crystal & space group & method & remark & result \\
\hline
amorphous Pb–Al–Ba–Ge–O (13 at.% Pb, 11.7 at.% Al, 11.3 at.% Ba, 7.4 at.% Ge and 56.6 at.% O) & - & ML-r2SCAN+rVV10 & a learned potential made the glass & Young's modulus 43.6 GPa \\
hexagonal ZnPtNb & P63/mmc & ML-r2SCAN & - & shear modulus 76 GPa \\